Rough figures, taken from calculations and perturbed at random.

System: migration of the Cr interstitial in 4H-SiC (q = +1, unpaired electrons: 1) (remark: If the spin changes on the way, to 3 unpaired electrons, the barrier in r2SCAN could be as low as 3.01 eV; If the spin changes on the way, to 3 unpaired electrons, the barrier in HSE06 could be as low as 3.01 eV; If the spin changes on the way, to 5 unpaired electrons, the barrier in r2SCAN in the smaller cell could be as low as 3.12 eV); functional: approximate DFT-r2SCAN; E<sub>m</sub> in the (0 0 1) plane: about 3.1 eV.
For migration of the B interstitial in Au, the barrier to long-range migration in three dimensions expected from approximate DFT-r2SCAN is about 0.52 eV.
The approximate DFT-HSE06 data give the ΔE<sub>m</sub> ([0 0 1] direction) for migration of the P interstitial in β-Si<sub>3</sub>N<sub>4</sub> (q = -1) as about 0.8 eV.
Approximate DFT-r2SCAN | migration of the Mo interstitial in Si (q = 0) (remark: At the highest saddle the closed shell isn't the lowest electronic state; If the spin changes on the way, to 2 unpaired electrons, the barrier in r2SCAN could be as low as 2.26 eV; If the spin changes on the way, to 2 unpaired electrons, the barrier in HSE06 could be as low as 2.20 eV; If the spin changes on the way, to 4 unpaired electrons, the barrier in r2SCAN in the smaller cell could be as low as 2.32 eV) | barrier to long-range migration in three dimensions | about 2.89 eV
The approximate DFT-r2SCAN data give the E<sub>m</sub> in the (0 0 1) plane for diffusion of Se-site S via Se vacancies in bulk 2H-WSe<sub>2</sub> (q = 0) as 3.42 eV.
Evaluating the E<sub>m</sub> in the (1 0 0) plane for migration of the Ag interstitial in monoclinic HfO<sub>2</sub> (q = +2, unpaired electrons: 1) with approximate DFT-HSE06 gives about 2.9 eV.
The approximate DFT-HSE06 value of the ΔE<sub>m</sub> ([0 1 0] direction) for diffusion of O-site N via O vacancies in θ-Al<sub>2</sub>O<sub>3</sub> (q = -1) (remark: At the highest saddle the closed shell isn't the lowest electronic state) is about 4.57 eV.
In the approximate DFT-HSE06 description of migration of the Cl interstitial in ordered zinc-blende InGaAs<sub>2</sub> (q = -1) (remark: The lowest form's or the saddle's largest moves, in the smaller cell and then in HSE06, add up to over 0.8 Å, so HSE06's value is less sure), the E<sub>m</sub> in the (0 0 1) plane is about 0.3 eV.
Method: approximate DFT-r2SCAN; property: barrier to long-range migration in three dimensions; structure: diffusion of O-site C via O vacancies in ZnO (q = 0); value: 1.9 eV.
With approximate DFT-r2SCAN, the E<sub>m</sub> in the (0 0 1) plane for As migration by the interstitial mechanism in La2O3 (P-3m1, hexagonal, charge +3) (remark: The lowest form's or the saddle's largest moves, in the smaller cell and then in HSE06, add up to over 0.8 Å, so HSE06's value is less sure) is 2.30 eV.
When diffusion of Mg-site Ga via Mg vacancies in MgO (q = -1) is treated with approximate DFT-HSE06, the barrier to long-range migration in three dimensions is 1.86 eV.
If approximate DFT-HSE06 is used for migration of the Mn interstitial in corundum Al<sub>2</sub>O<sub>3</sub> (q = +3, unpaired electrons: 2) (remark: If the spin changes on the way, to 4 unpaired electrons, the barrier in r2SCAN could be as low as 2.45 eV; In HSE06 the form with 4 unpaired electrons is 0.11 eV lower, and its own barrier is 2.27 eV), the resulting barrier to long-range migration in three dimensions is 3.62 eV.
The barrier to long-range migration in three dimensions for diffusion of O-site N via O vacancies in garnet Y<sub>3</sub>Al<sub>5</sub>O<sub>12</sub> (q = +1), according to approximate DFT-r2SCAN, is about 1.59 eV.
At the approximate DFT-HSE06 level, the E<sub>m</sub> in the (1 0 0) plane for migration of the As interstitial in monoclinic ZrO<sub>2</sub> (q = -1) is about 1.85 eV.
